Surrogate-model predictions for possibly hypothetical materials (not simulated directly).

According to ML-r2SCAN and r2SCAN+rVV10, orthorhombic K3InCl4 (space group Cmmm) has an electronic permittivity of 2.73. At the ML-DFT (r2SCAN) level, orthorhombic Ca2GeS4 (space group Ama2) shows an electronic permittivity by r2SCAN of 4.93. At the ML-DFT (r2SCAN) level, Sb2S3 (space group Pnma) shows an electronic permittivity by r2SCAN of 11.0. According to ML-DFT (r2SCAN), tetragonal AlTeF (space group I-4m2) has an electronic permittivity by r2SCAN of 4.92. According to ML-DFT (r2SCAN), trigonal Na9In3Sb2As8 (space group P3m1) has an electronic permittivity of 9.4. According to ML-hybrid DFT (HSE06), orthorhombic Mg2ZnCdSe5 (space group Fdd2) has an electronic permittivity of 5.71. At the ML-DFT (r2SCAN) level, triclinic C3H9Li2NO7S (space group P-1) shows an electronic permittivity of 2.32. At the ML-DFT (r2SCAN) level, KSb3O8 (space group C2/c) shows an electronic permittivity of 3.31. According to ML-DFT (r2SCAN), Dy3CrS6 (space group Pnnm) has an electronic permittivity by r2SCAN of 8.3. At the ML-DFT (r2SCAN) level, tetragonal KNaY2Zr2O8 (space group P-42_1m) shows an electronic permittivity by r2SCAN of 3.53. According to ML-DFT (r2SCAN), Ag3SbSe3 (space group R3c) has an electronic permittivity by r2SCAN of 10.1. At the ML-hybrid DFT (HSE06) level, tetragonal Ba2Ca3Zn4F18 (space group P-4) shows an electronic permittivity of 2.22.